| Formula | Space group | Case | Theory | Diffusion barrier [eV] |
|---|---|---|---|---|
| rhombohedral LaYGe₆N₁₀ | R3m | Vac_La migration, ion charge: 3, path: the easiest | ML-HSE06 on a learned potential's paths | 2.88 |
| CaTeO3 | P21/c | Te migration by the vacancy mechanism, charge: 2, path: the easiest | ML-r²SCAN on a learned potential's paths | 1.30 |
| cubic cadmium selenide | F-43m | interstitial Se (Seᵢ) diffusion, path: the easiest | ML-r²SCAN+rVV10 on a learned potential's paths | 0.20 |
| tetragonal La₃Mg₃Zn₃Ag₄ | P4/mmm | Vac_Zn migration, path: the easiest | ML-r²SCAN on a learned potential's paths | 0.79 |
| cubic BaCu₄S₄ | Im-3m | Vac_S migration, ion charge: -2, path: the easiest | ML-HSE06 on a learned potential's paths | 0.84 |
| Ca4Al3In4GaTe12 | Cc | Te migration by the interstitial mechanism, path: the easiest | ML-HSE06 on a learned potential's paths | 0.56 |
| orthorhombic Ca₂MgSe₃ | Pnma | Vac_Mg migration, ion charge: 2, path: the easiest | ML-r²SCAN on a learned potential's paths | 1.42 |
| orthorhombic thallium(III) sulfide | Cmc2₁ | Vac_Tl migration, ion charge: 1, path: the easiest | ML-r²SCAN+rVV10 on a learned potential's paths | 0.36 |
| SrAl2O4 | P21/m | O migration by the vacancy mechanism, charge: -2, path: the easiest | ML-r²SCAN on a learned potential's paths | 1.00 |
| tetragonal Ca₃Ga₂O₆ | I4/mmm | Vac_O migration, ion charge: -2, path: the easiest | ML-HSE06 on a learned potential's paths | 0.44 |
| PtSi2 | P2/m | Si migration by the interstitial mechanism, path: the easiest | ML-r²SCAN on a learned potential's paths | 0.50 |
| orthorhombic MgAg | Fmm2 | interstitial Mg (Mgᵢ) diffusion, path: the easiest | ML-r²SCAN on a learned potential's paths | 0.11 |
| tetragonal CaAu₂ZnAl | I-4m2 | Vac_Ca migration, path: the easiest | ML-r²SCAN on a learned potential's paths | 1.89 |
| monoclinic Tl₂ZnI₄ | P2₁ | interstitial Tl (Tlᵢ) diffusion, ion charge: 1, path: the easiest | ML-HSE06 on a learned potential's paths | 0.24 |
| tetragonal Ba₂TiS₄ | I4₁/acd | Vac_Ba migration, ion charge: 2, path: the easiest | ML-r²SCAN+rVV10 on a learned potential's paths | 1.05 |
| TiSe | Fm-3m | Se migration by the vacancy mechanism, path: the easiest | ML-r²SCAN on a learned potential's paths | 1.42 |